Surrogate-model predictions

| Compound | Space group | System | Theory | Result |
|---|---|---|---|---|
| wurtzite BeO | P63mc | complex of Nb in place of one Be atom and Zr at a Be site | ML-predicted HSE06 | binding energy of the complex formed via Nb_Be(+1) + Zr_Be(+2) → Nb_Be–Zr_Be(+3) -0.89 eV |
| zinc-blende SiGe | F-43m | Pt on Ge's site next to a vacancy of Ge, an ordered alloy | surrogate HSE06 | binding energy (positive if they attract) (between neutral defects) 1.06 eV |
| bixbyite In2O3 | - | Ca occupying one In site immediately neighbouring the O monovacancy | ML-predicted HSE06 | charge-conserving binding energy for Ca_In(-1) + v_O(+2) → Ca_In–v_O(+1) 1.02 eV |
| bulk hexagonal BN | - | nearest-neighbour pair of Mn at a site normally held by B and one Be atom in place of a host B atom | ML-HSE06 | binding energy when E_F lies at the valence band's top 1.56 eV |
| InGaZnO4 | P2/m | nearest-neighbour pair of P at a site normally held by O and Ag on the In sublattice, an ordered alloy | ML-HSE06 | binding energy (positive if they attract) (Ag_In(0) + P_O(+5) → Ag_In–P_O(+5)) 3.17 eV |
| 4H-SiC | P63mc | substitutional Cl on the C sublattice next to Sc at a Si site | ML-HSE06 | binding energy (positive if they attract) (Cl_C(+3) + Sc_Si(-1) → Cl_C–Sc_Si(+2)) 2.28 eV |
| wurtzite AlN | - | As substituting for Al next to Si replacing an Al atom | estimated HSE06 | stabilization energy of the pair in As_Al(-2) + Si_Al(+1) + e⁻ → As_Al–Si_Al(-2) 1.39 eV |
| monoclinic hafnium oxide | #14 | defect pair of vanadium at an interstitial site and Zr replacing Hf | ML-HSE | binding energy Eb (> 0 is attractive) for Zr_Hf^0 + vanadium_i^+ -> (Zr_Hf–vanadium_i)^+ 0.1 eV |